Learned estimates of DFT results for real and hypothetical materials:

1. W2PdS6 in C2/m, V_{Pd}: ML-HSE (remark: further charges may be stable) transition level above valence band (+1/0) 0.12 eV
2. CuAl3P2Se2 in P-4m2, Mg_{Cu}: ML-r²SCAN with HSE06 band edges (remark: further charges may be stable) transition level above valence band (+1/0) 1.86 eV
3. BaAgSb in P63/mmc, Te_{Sb}: ML-HSE (remark: further charges may be stable) transition level above valence band (+1/0) 0.52 eV
4. RhF3 in R-3c, Cl_{F}: ML-r²SCAN with HSE06 band edges (remark: further charges may be stable) transition level above valence band (+1/0) 0.21 eV
5. CuAl5Se8 in F-43m, V_{Se}: ML-DD-RSH-CAM (remark: further charges may be stable) transition level above valence band (+1/0) 1.35 eV
6. Ga3O3N in R-3m, N on O's site: ML-r²SCAN with HSE06 band edges (remark: further charges may be stable) transition level above valence band (+1/0) 0.92 eV
7. CdHg2Se3 in Imm2, Hg_{i}: ML-HSE (remark: further charges may be stable) transition level above valence band (+1/0) 0.35 eV
8. Sr3ZnTa2O9 in P-3m1, V_{O}: ML-r²SCAN with HSE06 band edges (remark: further charges may be stable) transition level above valence band (+1/0) 3.90 eV